Estimated by a model fitted to DFT

| formula | method | remark | work of separation [J/m²] |
|---|---|---|---|
| HfSiS(001)/Co₂MnSi(111) interface | ML-r2SCAN+rVV10 | - | 1.7 |
| Cu₂HgSiTe₄(110)/RbDyS₂(10-14) interface | ML-r2SCAN+rVV10 | - | 0.5 |
| MoP(10-11)/CuAl(10-1) interface | ML-r2SCAN+rVV10 | - | 3.4 |
| Co₂B(110)/Pt₆Si₅(001) interface | ML-r2SCAN+rVV10 | - | 4.7 |
| Ir(111) on top of rock salt-type NaCl(001) | ML-r2SCAN+rVV10 | this method failed a lab check: a work of adhesion's change between two substrates | 0.5 |
| Ag(110)/NdHg(110) interface | ML-r2SCAN+rVV10 | - | 1.9 |
| ZrSiS(001)/Nb₂GaC(0001) interface | ML-r2SCAN+rVV10 | - | 2.8 |
| ZnSb₂O₆(100)/IrF₃(10-11) interface | ML-r2SCAN+rVV10 | - | 1.2 |
| BeSe(110)/BaF₂(110) interface | ML-r2SCAN+rVV10 | - | 0.3 |
| NiGe(101)/FeRh(110) interface | ML-r2SCAN+rVV10 | - | 3.3 |
| R-3m RbTmS2(10-14) on C2/c SnNb2O6(100) | ML-r2SCAN+rVV10 | - | 0.4 |
| Ti₂GaN(0001)/Ta₂AlC(0001) interface | ML-r2SCAN+rVV10 | - | 6 |
| P63/mmc Cr2AlC(0001) on Fm-3m ZrC(100) | ML-r2SCAN+rVV10 | - | 3.7 |
| Nb₃Au(110)/BiAlO₃(11-20) interface | ML-r2SCAN+rVV10 | this method failed a lab check: work of separation | 4.2 |
| Ta₂N(0001)/LaTe(100) interface | ML-r2SCAN+rVV10 | - | 2.2 |
| ScPt(111)/MgRh₂O₄(111) interface | ML-r2SCAN+rVV10 | this method failed a lab check: work of separation | 4.2 |
| MoC(11-20)/ScAl₃(110) interface | ML-r2SCAN+rVV10 | - | 3.2 |
| HgCdTe₂(100) [zincblende (110)]/NaI(100) interface | ML-r2SCAN+rVV10 | - | 0.2 |
| R32 Ni3S2(01-12) on Pnma ScAlO3(100) | ML-r2SCAN+rVV10 | this method failed a lab check: work of separation | 1 |
| Pd₃Sn(100)/NaScO₂(0001) interface | ML-r2SCAN+rVV10 | this method failed a lab check: work of separation | 0.7 |
| BaH₂(001)/KErS₂(0001) interface | ML-r2SCAN+rVV10 | - | 0.7 |
| Fm-3m Pt(100) on Fm-3m K2SiF6(111) | ML-r2SCAN+rVV10 | this method failed a lab check: work of separation | 0.3 |
| I4/mcm Ba3SiO5(110) on Pna21 MgGeN2(010) | ML-r2SCAN+rVV10 | - | 1.7 |
| YPd₃(110)/cubic HfO₂(110) interface | ML-r2SCAN+rVV10 | this method failed a lab check: work of separation | 1.6 |